compound & space group & system & theory & ionization potential (IP) [eV] \\
\hline
rhombohedral B$_{9}$C$_{3}$F$_{15}$ & R$\bar{3}$ & (11$\bar{2}$0) slab, from the bulk band edges & ML-DFT (r2SCAN) & 8.60 \\
tetragonal Al$_{2}$MoO$_{6}$ & I4$_{1}$/amd & (101) slab, from the bulk band edges & ML-hybrid DFT (HSE06) & 8.26 \\
trigonal F$_{6}$NaPuRb & P$\bar{3}$1c & (0001) slab, from the bulk band edges & ML-hybrid DFT (HSE06) & 6.66 \\
Ca6FeN5 & P63/mcm & (10-10) surface, from the bulk band edges & ML-hybrid DFT (HSE06) & 2.82 \\
orthorhombic Bi$_{2}$Cl$_{7}$Rb & Cmmm & (041) slab, from the bulk band edges & ML-r2SCAN+rVV10 & 6.80 \\
orthorhombic O$_{4}$SnSr$_{2}$ & Cmce & (001) slab, from the bulk band edges & ML-DFT (r2SCAN) & 6.29 \\
TlBa8Cr7F40 & P1 & (010) surface, from the bulk band edges & ML-r2SCAN+U & 6.70 \\
monoclinic O$_{4}$STe & Cc & (010) slab, from the bulk band edges & ML-DFT (r2SCAN) & 7.58 \\
monoclinic CoF$_{12}$FeMn$_{2}$Tl$_{2}$ & C2/c & (201) slab, from the bulk band edges & ML-hybrid DFT (HSE06) & 6.78 \\
triclinic O$_{6}$SZn$_{3}$ & P$\bar{1}$ & (021) slab, from the bulk band edges & ML-DFT (r2SCAN) & 7.40 \\
TlK2NiF5 & P4/mbm & (110) surface, from the bulk band edges & ML-hybrid DFT (HSE06) & 6.21 \\
trigonal HfNiO$_{6}$Te & P$\bar{3}$1c & (10$\bar{1}$0) slab, from the bulk band edges & ML-r2SCAN+U & 7.10 \\